Rough figures, taken from calculations and perturbed at random

We ran approximate HSE06 on a nearest-neighbor pair of a hydrogen atom at an interstitial site and a La_Hf substitution in HfZrO4 [Pc] (an ordered alloy) (remark: the host may rearrange around La_Hf–H_i(+2)) and found that its energy of the +2/+1 transition above the valence band top is -0.02 eV.

We ran approximate HSE06 on a Mg_Al substitution next to an extra, interstitial copper atom in α-Al2O3 (remark: Mg_Al–Cu_i can rearrange into a lower defect) and found that its binding energy (positive if they attract) (Fermi level at mid-gap) is 0.81 eV.

When the F_i-H_i complex in c-In2O3 is calculated with approximate HSE06 (remark: F_i can rearrange into a lower defect), the binding energy for F_i(-1) + H_i(+1) → F_i–H_i(0) is 0.29 eV.

We ran approximate HSE06 on Au at a Si site paired with a Ge atom occupying a Si site in c-Si and found that its binding energy for E_F pinned at the valence band's top is 0.47 eV.

When the 1NN complex of the V_O defect with a vacancy on the La sublattice in hexagonal La2O3 is calculated with approximate HSE06, the fixed-charge binding energy for v_La(-3) + v_O(+2) → v_La–v_O(-1) is 1.33 eV.

When Ni(i) in charge state +2 in fluorite CaF2 (unpaired electrons: 2) is calculated with approximate HSE06, the activation energy for migration (in all three dimensions) is 2.28 eV.

We ran approximate HSE06 on P occupying one Si site with substitutional N on the O site as its nearest neighbour in zircon (ZrSiO4) and found that its complex binding energy for total charge 0 is 1.04 eV.

We ran approximate HSE06 on the C-on-O substitution adjacent to Nb substituting for Hf in monoclinic HfO2 [P21/c] and found that its transition level above valence band (+3/+2) is 2.17 eV.

We ran approximate HSE06 on fluorine at an oxygen site beside carbon on the oxygen site in α-quartz SiO2 (remark: C_O–F_O(-1) has rearranged away from the named sites) and found that its energy released by the reaction C_O(0) + F_O(-1) → C_O–F_O(-1) is 4.87 eV.

When Se on As's site next to Si on As's site in zinc-blende GaAs is calculated with approximate HSE06, the binding energy (attraction positive) for Se_As(+1) + Si_As(-1) → Se_As–Si_As(0) is 0.63 eV.

We ran approximate HSE06 on O on C's site next to a vacancy of C in C [Fd-3m] and found that its fixed-charge binding energy for O_C(+1) + v_C(+1) → O_C–v_C(+2) is 4.38 eV.

We ran approximate r2SCAN on H_int(-1) in rock-salt MgO and found that its rate-limiting migration barrier (in all three dimensions) is 0.84 eV.